Neural-network predictions for known or invented materials.

Q: What does ML-HSE06 + SOC give for the junction between InAlAs (6.25% In) and In<sub>0.25</sub>Al<sub>0.25</sub>Ga<sub>0.5</sub>As<sub>0.5625</sub>Sb<sub>0.4375</sub>, pseudomorphic on InP(001) (remark: this method failed a lab check)?
A: The valence band offset of In<sub>0.0625</sub>Al<sub>0.9375</sub>As with respect to In<sub>0.25</sub>Al<sub>0.25</sub>Ga<sub>0.5</sub>As<sub>0.5625</sub>Sb<sub>0.4375</sub> is -0.71 eV.

Task: estimate the ML-HSE06 + SOC result for the junction between In<sub>0.1875</sub>Ga<sub>0.8125</sub>As<sub>0.5</sub>Sb<sub>0.5</sub> and HgCdSe (18.75% Hg), pseudomorphic on GaSb(110) (remark: this method failed a lab check).
Answer: valence band offset of In<sub>0.1875</sub>Ga<sub>0.8125</sub>As<sub>0.5</sub>Sb<sub>0.5</sub> with respect to Hg<sub>0.1875</sub>Cd<sub>0.8125</sub>Se 1.07 eV

Task: estimate the ML-HSE06 + SOC result for the junction between ZnMgS (12.5% Zn) and GaAsSb (25% Sb), pseudomorphic on InP(110) (remark: this method failed a lab check).
Answer: valence band offset of Zn<sub>0.125</sub>Mg<sub>0.875</sub>S with respect to GaAs<sub>0.75</sub>Sb<sub>0.25</sub> -2.30 eV

Q: What does ML-HSE06 + SOC give for the junction between HgMgSe (31.25% Hg) and Al<sub>0.3125</sub>Ga<sub>0.6875</sub>As<sub>0.9375</sub>Sb<sub>0.0625</sub>, pseudomorphic on In<sub>0.0625</sub>Ga<sub>0.9375</sub>As(001) (remark: this method failed a lab check)?
A: The valence band offset of Hg<sub>0.3125</sub>Mg<sub>0.6875</sub>Se with respect to Al<sub>0.3125</sub>Ga<sub>0.6875</sub>As<sub>0.9375</sub>Sb<sub>0.0625</sub> is -0.92 eV.